- Ag2MgSb (1 0 0) surface (P4/mmm, tetragonal): ML-r²SCAN work function 4.3 eV
- Si0.63Mg0.37O0.88N0.5 glass: ML-r2SCAN+rVV10 (remark: a learned potential made the glass) formation energy -2.3 eV/atom
- Mo6O7 (P-1, triclinic): ML-r²SCAN formation energy -1.6 eV/atom
- Ca0.82Sr0.1Mg0.08O0.91N0.06 glass: ML-r2SCAN+rVV10 (remark: a learned potential made the glass) formation energy -2.8 eV/atom
- ZnCa2Sr5 (1 0 0) surface (Pbam, orthorhombic): ML-r²SCAN surface energy 0.4 J/m2
- orthorhombic NbB(010) deposited on orthorhombic Sr2Sn(100): ML-r2SCAN+rVV10 with HSE06 band edges (remark: this method failed a lab check) electron barrier 0.0 eV
- In0.375Al0.125Ga0.5P/Hg0.0625Zn0.5625Cd0.375Se0.9375Te0.0625 interface (substrate: ZnSe(110)): ML-HSE06 + spin-orbit coupling (remark: this method failed a lab check) electron barrier from the first layer into the second -0.6 eV
- bilayer MnSbTe2F: ML-r2SCAN+rVV10 (remark: this method failed a lab check) work of separation 0.33 J/m²
- Tl2LaBr5 (Pnma): ML-r2SCAN+rVV10 electron effective mass 3 m_e
- AlP/In0.9375Ga0.0625As0.3125P0.6875 interface (substrate: InP(001)): ML-HSE06 + spin-orbit coupling (remark: this method failed a lab check) electron barrier from the first layer into the second -0.1 eV
- LiF(110)/Re(0001) interface: ML-r2SCAN+rVV10 (remark: this method failed a lab check) work of separation 0.6 J/m²
- W4VNb (P4/mmm, tetragonal): ML-r²SCAN bulk modulus 275 GPa
- rock salt TiO, neutral Ti vacancy (V(Ti)), Ti-rich chemical potentials: ML-r²SCAN formation energy -0.2 eV
- Sr3As4Ga4 (Immm, orthorhombic): ML-r²SCAN plasma frequency 2.6 eV
- Y2MoSiO8 (I-4): ML-r2SCANh formation energy -3.2 eV/atom
- AgPuYBa5O12 (P21/c, monoclinic): ML-r2SCAN+U hole mass 9 m_e